Estimated by a model fitted to DFT

Calculations on Be(i)–Sc(B) in c-BN with ML-predicted hybrid DFT (HSE06) (remark: shallow levels aren't counted) yield a transition level above valence band (+1/0) of 4.03 eV.